Machine-learning estimates, not calculations

With ML-estimated HSE06, we obtain for the Na-vacancy pair (Na$_\text{Hf}$–Va$_\text{Hf}$) in hafnium(IV) oxide (HfO$_2$) in #29 a binding energy (positive if they attract) (Fermi level at mid-gap) of -1.31 eV.
With ML-predicted HSE06, we obtain for the Ba-O pair (Ba$_\text{Al}$–O$_\text{i}$) in α-aluminum(III) oxide a binding energy (positive if they attract) (Ba_Al(+2) + O_i(+1) → Ba_Al–O_i(+3)) of 0.72 eV.